Estimated by a model fitted to DFT

ML-estimated HSE06 run on zinc-blende CdTe, Cd-site Ti with an adjacent Cd vacancy in the 0 charge state finished: migration energy = 1.6 eV
estimated r2SCAN run on GaP, interstitial Pt atom in charge state 0, zinc-blende finished: rate-limiting migration barrier = 0.66 eV
surrogate r2SCAN run on rock-salt ZrN, Sn(Zr) diffusing via V(Zr) finished: activation energy for migration = 3.52 eV
ML-estimated r2SCAN run on Cu2O (Pn-3m), 0 state of interstitial Si atoms, cuprite finished: hopping barrier for long-range diffusion = 0.65 eV